Machine-learning estimates, not calculations

Compound; Method; Remark; Ideal work of separation [J/m^2]
R3m GeTe(11-20) on P63/mmc Na3P(10-10); ML-estimated r2SCAN+rVV10; -; 0.66
I4/mmm NbGa3(001) on I41/amd Sn(110); ML-estimated r2SCAN+rVV10; -; 1.87
Pm-3n Nb3Te(100) on Fm-3m LiBr(110); ML-estimated r2SCAN+rVV10; this method failed a lab check: work of separation; 0.67
Sb(0001) in contact with β-YF3-type YF3(111); ML-estimated r2SCAN+rVV10; this method failed a lab check: a work of adhesion's change between two substrates; 0.28
I4/mcm TiSb2(101) on I4/mcm KN3(100); ML-estimated r2SCAN+rVV10; this method failed a lab check: work of separation; 0.53
K(110) in contact with Sn-terminated orthorhombic perovskite-type CaSnO3(010); ML-estimated r2SCAN+rVV10; this method failed a lab check: a work of adhesion's change between two substrates; 1.31
Ni(111) in contact with fluorite-type CaF2(110); ML-estimated r2SCAN+rVV10; this method failed a lab check: a work of adhesion's change between two substrates; 0.59
NbAs(001)/CuInS2(110); ML-estimated r2SCAN+rVV10; this method failed a lab check: work of separation; 2.59
SrTl(110)/NaErS2(10-14); ML-estimated r2SCAN+rVV10; this method failed a lab check: work of separation; 0.91
C2/m TaTe2(20-1) on P-3m1 TiTe2(0001); ML-estimated r2SCAN+rVV10; -; 0.36
SrTl(110)/MoSi2(101); ML-estimated r2SCAN+rVV10; -; 1.99
NbIr3(111)/K2HgO2(001); ML-estimated r2SCAN+rVV10; this method failed a lab check: work of separation; 0.56
Sr3BiN(110)/InTaO4(110); ML-estimated r2SCAN+rVV10; -; 2
fcc Co(110)/Li(100); ML-estimated r2SCAN+rVV10; -; 2.37
V(110) in contact with MnP-type PdSi(011); ML-estimated r2SCAN+rVV10; this method has passed no lab check, and failed one on pairs that react; 3.91
Sr2NBr(10-14)/SrMg2N2(0001); ML-estimated r2SCAN+rVV10; -; 0.59